* SiO2/HfO2 (amorphous, oxide dipole layer with Zr/Hg = 75/25): ML-r2SCAN meta-GGA (remark: a learned potential made the glass; this method failed a lab check; the HfO2 is largely crystalline) change in threshold voltage -0.46 V
* amorphous SiO2/HfO2 with an oxide layer of 50% Sc and 50% Nb: ML-r2SCAN meta-GGA (remark: a learned potential made the glass; this method failed a lab check; the HfO2 is largely crystalline) change in threshold voltage -0.11 V